At the ML-r²SCAN level, the (110) surface of Mn3WN4 (Pmn21) shows an E_vac − E_VBM of 4.11 eV.
According to ML-r²SCAN, a (01-12)-oriented surface of CaF6Mo (R-3) has an E_vac − E_VBM of 6.19 eV.